{"compound": "Na2PdMoO6", "space_group": "P-31c, No. 163", "method": "ML-r2SCAN shifted to the HSE06 gap", "threshold energy for direct absorption of 10 per micrometer [eV]": 3.4}